Machine-learning estimates, not calculations

Crystal & Symmetry & System & Functional & Migration barrier [eV] \\
\hline
ZrO2 & P42/nmc & N migration by the vacancy mechanism, tetragonal, on O's site, paired with a vacancy of O, charge +3 & ML-DFT (r2SCAN) & 0.98 \\